# Values estimated by a neural network for known or invented materials (not calculations)

We ran ML-DFT (r2SCAN) on Pt3Ru2Zn4 (#99) and found that its B0 is 203 GPa.
When C8H10CuN8O6 (P-1) is calculated with ML-r2SCAN+rVV10, the hole mass is 19.6 m₀.